Estimates, from a fitted model

Assume the ML-estimated thermal conductivity of Rb<sub>2</sub>BaSe<sub>2</sub>O<sub>6</sub> is 0.92 W/m·K.
Assume the ML-estimated thermal conductivity of Zn<sub>0.04</sub>Mg<sub>0.96</sub>GeP<sub>2</sub> is 16.7 W/m·K.
Assume the ML-estimated thermal conductivity of ZnPdO is 10.7 W/m·K.
Assume the ML-estimated thermal conductivity of Ca5Ga2Sb6 is 1.60 W/m·K.
Assume the ML-estimated thermal conductivity of Sm<sub>0.1</sub>Zr<sub>1.9</sub>Sb (samarium zirconium antimonide) is 5.5 W/m·K.